Machine-learning estimates for materials that may not exist.

ML-PBEsol predicts that Ga5Si3 (P63/mcm) has a cell volume per atom of 18.3 Å^3/atom.
ML-r2SCAN gives La7YFe4Si8 (I-42m) a volume dependence of the magnetic moment, ∂ln m/∂ln V of 0.89.